| compound | space group | case | method | ionisation energy [eV] |
|---|---|---|---|---|
| In6Tl5KPo12 (310) | P4/nbm | - | ML-r2SCAN+rVV10 | 4.68 |
| Ag2MgTe2 (10-11) | P-3m1 | - | ML-r²SCAN | 4.98 |
| Bi2Mg6AsN (110) | Fm-3m | - | ML-r²SCAN | 3.80 |
| Ca9WS2N12 | C2221 | (021) surface | ML-GGA-PBEsol | 3.14 |
| Ir2YAc4NaO12 (0001) | R-3m | - | ML-r²SCAN | 2.18 |
| MgSe2 | P21/c | (001) surface | ML-r2SCAN+rVV10 | 5.60 |
| Rb4ZnW3O12 | P212121 | (001) surface | ML-r²SCAN | 5.91 |
| AgAl2PSe2 | I-4m2 | (116) surface | ML-r2SCAN+rVV10 | 5.71 |
| BaAsSe3 (100) | P2_1/c | - | ML-r2SCAN+rVV10 | 5.30 |
| HfRbAsSe (11-20) | R3m | - | ML-r²SCAN | 3.80 |
| BaZrS3 | Pnma | (100) surface | ML-r2SCAN+rVV10 | 6.18 |
| CaSi2S5 | C2/m | (31-1) surface | ML-r²SCAN | 6.27 |
| barium titanium trisulfide (100) | Pnma | - | ML-r2SCAN+rVV10 | 5.83 |
| LuKO2 (11-23) | P6_3/mmc | - | ML-r²SCAN | 3.42 |
| NaIn(CO3)2 | P21 | (100) surface | ML-r2SCAN+rVV10 | 6.91 |
| CaGe2B2O8 | P-1 | (01-1) surface | ML-r²SCAN | 6.72 |